Formula  Functional  Remark  Refractive index (633 nm)
melt-quenched amorphous silicon lanthanum oxide (La/(Si+La) = 0.43)  ML-r2SCAN with HSE06's shift  a learned potential made the glass; this method failed a lab check  1.767
melt-quenched amorphous yttrium aluminum germanium oxide (Y0.8Al0.11Ge0.09O1.545)  ML-r2SCAN with HSE06's shift  a learned potential made the glass; this method failed a lab check  1.945
melt-quenched amorphous BSiON (24.9 at.% B, 15.9 at.% Si, 39 at.% O and 20.1 at.% N)  ML-r2SCAN with HSE06's shift  a learned potential made the glass; this method failed a lab check  1.613
amorphous In51Ga30W19 oxide  ML-r2SCAN with HSE06's shift  a learned potential made the glass; this method failed a lab check  2.025